Predictions of a model fitted to DFT for real and hypothetical materials.

When amorphous Al78Si22 oxide is calculated with ML-r2SCAN meta-GGA (remark: a learned potential made the glass), the formation energy per atom is -3.07 eV atom⁻¹.